Estimates, from a fitted model

Columns: ML-estimated direct band gap [eV]; ML-estimated melting temperature [kelvins]; ML-estimated total thermal conductivity [W/(m K)]; ML-estimated modulus of compression [gigapascals]; ML-estimated volume per atom [Å³ per atom]
AgS2Sc: 2.65 1510 1.37 69 19.86
BCoO3: 2.45 1563 22.8 198 8.10
CsEuTe2O8: 2.31 1323 2.80 66 15.73
Al4In5GaAs10: 1.53 1324 4.98 67 25.0
HoFe2O4: 1.05 1799 4.12 137 12.38
GaGe12O5: 1.78 920 3.50 52 19.53
CoSb2.4Bi0.6Te0.004 [Im-3]: 0.24 1046 5.4 93 23.6
Eu0.3Sb1.7S3: 1.22 930 0.85 33.5 24.1